Machine-learning estimates, not calculations

Co$_{2}$MnSi(111) on a PrMg(110) substrate
functional: surrogate r²SCAN+rVV10
work of separation: 3.2 J/m²